Estimated by a model fitted to DFT

Compound, Functional, Remark, Result
Co2Al9(001) (P2_1/c) on a Ni3P(110) (I-4) substrate, ML-r2SCAN+rVV10, -, work per unit area to separate the interface into two free surfaces 3.1 J/m2
TiN(100) (Fm-3m) on a Ti3Se4(10-10) (P6_3/m) substrate, ML-r2SCAN+rVV10, -, work per unit area to separate the interface into two free surfaces 1.4 J/m2
YPO4(110) (I4_1/amd) on a 4H SiC(10-10) substrate, ML-r2SCAN+rVV10, -, work per unit area to separate the interface into two free surfaces 1.2 J/m2
La(001) on top of CoSi2(110), ML-r2SCAN+rVV10, "this method has passed no lab check, and failed one on pairs that react", reversible work per unit area to separate the interface into two free surfaces 3.1 J/m2
Cmcm ScGe2(021) on Pm-3m CoAl(110), ML-r2SCAN+rVV10, -, work per unit area to separate the interface into two free surfaces 2.8 J/m2
InBi(001) (P4/nmm) on a Cr3Si(100) (Pm-3n) substrate, ML-r2SCAN+rVV10, -, work per unit area to separate the interface into two free surfaces 1.9 J/m2
Zn(0001) (P6_3/mmc) on a GaSe(0001) (P-6m2) substrate, ML-r2SCAN+rVV10, this method failed a lab check: work of separation, work per unit area to separate the interface into two free surfaces 0.4 J/m2
P42/mnm Ti2N(111) on R-3m RbHoO2(10-11), ML-r2SCAN+rVV10, this method failed a lab check: work of separation, work per unit area to separate the interface into two free surfaces 0.9 J/m2
FePt(101) (P4/mmm) on a Ta2Se(001) (P4/nmm) substrate, ML-r2SCAN+rVV10, -, work per unit area to separate the interface into two free surfaces 1.2 J/m2
P63mc AlN(11-20) on P21/m HfS3(001), ML-r2SCAN+rVV10, -, work per unit area to separate the interface into two free surfaces 0.4 J/m2
YGe3(010) (Cmcm) on a HgCdO2(11-1) (C2/m) substrate, ML-r2SCAN+rVV10, this method failed a lab check: work of separation, work per unit area to separate the interface into two free surfaces 3.3 J/m2
GaN(110) (F-43m) on a LuN(100) (Fm-3m) substrate, ML-r2SCAN+rVV10, -, work per unit area to separate the interface into two free surfaces 1.2 J/m2